Estimated by a model fitted to DFT

Formula  Functional  Remark  Work of separation [J m-2]
I4/mmm WSi2(001) on I4/mcm Mo5Si3(100)  ML-r²SCAN+rVV10  -  4.3
Pm-3m ZrIr3(100) on Fm-3m Co2FeSi(111)  ML-r²SCAN+rVV10  -  5.6
Cmmm BiTi8O7(010) on P6/mmm BaAg5(10-10)  ML-r²SCAN+rVV10  -  1.4
rhombohedral AlF₃(011̄2)/cubic K₂PtCl₆(100)  ML-r²SCAN+rVV10  -  0.2
NiAl(110) on HfSiO4(101) (zircon structure)  ML-r²SCAN+rVV10  this method failed a lab check: a work of adhesion's change between two substrates  1.2
Fm-3m LaSe(100) on F-43m ZnSe(110)  ML-r²SCAN+rVV10  this method failed a lab check: work of separation  0.7
tetragonal CuAu(110)/hexagonal Re(101̄0)  ML-r²SCAN+rVV10  -  3.6
tetragonal SrNb₄O₆(001)/rhombohedral KLaO₂(101̄4)  ML-r²SCAN+rVV10  this method failed a lab check: work of separation  0.8
Fm-3m CaF2(110) on Pnma GdAlO3(001)  ML-r²SCAN+rVV10  -  1.5
I4/mmm In(110) on Fm-3m Mg2Si(110)  ML-r²SCAN+rVV10  this method failed a lab check: work of separation  1
I4/m Nb5Se4(110) on P4/mmm MnPt(110)  ML-r²SCAN+rVV10  -  1.9
trigonal Sc₂C(0001)/orthorhombic ScGe₂(010)  ML-r²SCAN+rVV10  -  3.3